Machine-learning estimates for known or invented materials (not calculations):

[an ML model of a dielectric-dependent hybrid with spin–orbit coupling] BaTiO₃/SrHfO₃ heterojunction, coherently strained to (001)-oriented SrTiO₃ (remark: this method failed a lab check): CBM of SrHfO₃ relative to BaTiO₃ = 2.35 eV
[ML-r2SCAN] LiAlTlSi2As4P5 (space group P-1): directionally averaged lattice thermal conductivity κl at room temperature for a monoisotopic composition (Peierls–Boltzmann equation, r2SCAN) = 1.05 W/m·K
[ML-r²SCAN+rVV10] Ga₁₇.₂Sn₁₄.₉Zn₆.₁O₆₁.₈ glass (remark: a learned potential made the glass): density (d) = 5.96 g/cm3
[ML-r²SCAN+rVV10] Ta₂O₅ (111) [C2/c] with a MgSiN₂ (010) [Pna2₁] overlayer (remark: this method failed a lab check): separation work = 1.84 J/m^2
[ML-r²SCAN with HSE06's shift] amorphous Ge35Hf12Se53 (remark: a learned potential made the glass; this method failed a lab check): estimated Tauc band gap = 1.26 eV
[ML-r2SCAN] AgCoSe₂ (space group R3̄m): modulus of elasticity in shear = 24.7 GPa
[ML-r²SCAN+rVV10] LaSb₃S₆ (space group Pc): directionally averaged lattice thermal conductivity κl at room temperature for a monoisotopic composition (Peierls–Boltzmann equation, r2SCAN) = 0.94 W/m·K
[ML-r²SCAN+rVV10] As (arsenic) (space group P6₃/mmc), dilute Si solute: solution enthalpy referenced to the pure solute element = 0.36 eV
[ML-r2SCAN] CuNiPd₁₀ (space group P2/m): estimated energy gap = 0.00 eV
[ML-r2SCAN] Ru₂B₃/AlGaAs₂ (110): interfacial energy γ = 1.22 J/m^2
[ML-r²SCAN+rVV10] amorphous Al51B49 oxynitride with 24% N (remark: a learned potential made the glass): energy of formation from the elements = -2.41 eV atom⁻¹
[ML-r²SCAN+rVV10] LaSn₂ (space group Cmce), La and Sn on each other's sites, charge: 0: E_f (close antisite pair) = 2.08 eV
[ML-r²SCAN+U] Sr₂CoTeO₆ (space group P2₁/c), 300 K: isotopically pure lattice thermal conductivity = 2.69 W/m·K
[ML-r²SCAN+rVV10] Hg₃USe₂Cl₆ (space group P1̄): bulk modulus = 19.4 GPa
[ML-r2SCAN] RbClO₄ (rubidium perchlorate) (space group F4̄3m): effective mass of electrons = 0.62 m_e
[ML-r²SCAN+rVV10 with HSE06 band edges] AgScO₂ (011̄2) [R3̄m] contacted by Fe (110) [Im3̄m] (remark: this method failed a lab check): ΦBn = 1.13 eV
[ML-r²SCAN+rVV10 with HSE06 band edges] Fm-3m NaBr(100) on I-4 Cu2ZnSnS4(100): VBM of NaBr relative to Cu₂ZnSnS₄ = -0.41 eV
[ML-r2SCAN] Hf10Sn7 (space group P-31m): intraband plasma frequency = 2.42 eV
[ML-r²SCAN, from the Fermi surface] NiSi (nickel monosilicide) (space group P2₁3): mean plasma frequency = 2.99 eV
[ML-r2SCAN] SiO₂/HfO₂ (amorphous, oxide dipole layer with Sn/Na = 75/25) (remark: a learned potential made the glass; this method failed a lab check; the HfO2 is largely crystalline): Vth change = -0.449 V
[ML-r2SCAN] LaBi₃S₆ (space group P2₁/m), V_Bi⁰, bismuth chemical potential at its upper limit: energy of formation = 3.01 eV
[ML-r²SCAN and PBEsol+U] BiSb₃PbO₈ (space group P1̄): static k value = 20.9
[ML-r2SCAN] Sc9Nd3O2 (space group P-3m1), (02-21) surface: surface energy γ = 1.12 J/m^2
[ML-r²SCAN+rVV10] zirconium-phosphorus-sulfur glass (56 at.% Zr, 10 at.% P and 34 at.% S) (remark: a learned potential made the glass): Young's modulus = 119 GPa
[ML-r2SCAN] Ba₁₀Al₂ClF₂₅ (space group Fd3̄m): bulk modulus = 58 GPa
[ML-r²SCAN+rVV10] Ge₁₂.₉Zr₁₀.₅La₉.₁Si₂.₄O₆₅.₂ glass (remark: a learned potential made the glass): energy of formation from the elements = -2.96 eV atom⁻¹
[an ML model of a dielectric-dependent hybrid with spin–orbit coupling] β-AlₓIn₁₋ₓGaO₃ (x = 0.75)/β-Al₀.₇₅In₀.₅Ga₀.₇₅O₃ heterojunction, coherently strained to (010)-oriented β-Al₁.₂₅In₀.₅Ga₀.₂₅O₃ (remark: this method failed a lab check): CBM of β-Al₀.₇₅In₀.₅Ga₀.₇₅O₃ relative to β-Al₀.₇₅In₀.₂₅GaO₃ = -0.53 eV
[ML-r2SCAN] Ta₄V₉ (space group R3̄m), (011̄2) surface plane: surface energy γ = 2.77 J/m^2
[ML-HSE06] La₃Nb₉In₅O₃₂ (space group R3): estimated energy gap = 0.27 eV
[ML-r²SCAN+rVV10] K₄PdAs₂S₈ (space group P1̄): enthalpy of formation = -0.83 eV atom⁻¹
[ML-r²SCAN+rVV10 with HSE06 band edges] P-6m2 MoP(10-11) on I-42d CuAlS2(110) (remark: this method failed a lab check): ΦBn = 1.63 eV
[ML-r²SCAN+rVV10] MgSc₂S₄ (magnesium scandium sulfide) (space group Cmmm): hole eff. mass = 0.72 m_e